About these data: all values are estimated by a machine-learned model of the named method and are neither calculated nor measured. Some random noise has been added.

The ML-predicted r2SCAN best-site segregation energy for interstitial W at an interface site in the NiSi2/Si(110) stack (remark: an idealized interface) is -2.7 eV.
For a system consisting of Mo on Si(111) with B occupying one Si site at the interface (remark: an idealized interface), the ML-predicted r2SCAN interfacial segregation energy (energy at the preferred interface site, taking the semiconductor interior as zero) is about -0.6 eV.
In the case of N occupying one Si site at the plane of contact between YGa2 and SiGe(110) (remark: an idealized interface), the dopant segregation energy (best interface site relative to the semiconductor interior, negative if the interface is preferred) from ML-predicted r2SCAN is -3.0 eV.
According to ML-predicted r2SCAN, the segregation energy (negative when the best interface site is more stable than a site inside the semiconductor) for N on a host lattice site at the ZrSi2/Ge(111) interface (remark: an idealized interface) equals -4.2 eV.
Turning to one vanadium atom in an interstitial position at the Na/Ge(110) interface (remark: an idealized interface), the ML-predicted r2SCAN energy of segregation (dopant at the optimal interface site minus dopant in the semiconductor) amounts to -2.5 eV.
For one Hf atom in an interstitial position at the plane of contact between W5Si3 and Si(111) (remark: an idealized interface), the segregation energy (negative when the best interface site is more stable than a site inside the semiconductor) at the ML-predicted r2SCAN level of theory is about -2.97 eV.
The ML-predicted r2SCAN functional places the interface segregation energy for the amorphous TiO2/Si(001) interface with an extra N atom between lattice sites (remark: an idealized interface; a learned potential made the glass) at -1.2 eV.
The ML-predicted r2SCAN data give the interfacial segregation energy (energy at the preferred interface site, taking the semiconductor interior as zero) for the O interstitial at the amorphous B0.9Hf0.1O1.55/Si(001) interface (remark: an idealized interface; a learned potential made the glass) as -0.69 eV.
The short answer is that the ML-predicted r2SCAN bulk-to-interface transfer energy (dopant energy at the best interface site minus that in the semiconductor) for an extra Sc atom between lattice sites at an interface site in the amorphous Y0.8Ta0.2O1.7/SiGe3(001) stack (remark: an idealized interface; a learned potential made the glass) is -3.9 eV.
Result for an interstitial H atom at the boundary between Si(110) and a film of Zr3Cu4Si2 (remark: an idealized interface), ML-predicted r2SCAN level, interface segregation energy (referenced to the dopant inside the semiconductor, negative if the best interface site attracts it): about -1.2 eV.
The best-site segregation energy (interface minus semiconductor interior) for one Nb atom in an interstitial position at the boundary between Si(001) and a film of W (remark: an idealized interface), according to ML-predicted r2SCAN, is -1.9 eV.
Within ML-predicted r2SCAN, the segregation energy per dopant atom for the amorphous La0.8Si0.2O1.6/Si(001) heterointerface hosting one Al atom in place of a host Si atom (remark: an idealized interface; a learned potential made the glass) comes to -1.10 eV.
